Q: What does ML-r2SCAN give for CaMg₄ in Cmce?
A: The shear elastic modulus is 16.6 GPa.

Q: What does ML-r²SCAN+rVV10 with HSE06 band edges give for Sr-site Ho (HoSr) in Ba₃N₂Sb₂Sr₃ in P6₃/mmc (remark: further charges may be stable; 4f levels left out)?
A: The donor level (+/0) above Ev is 1.33 eV.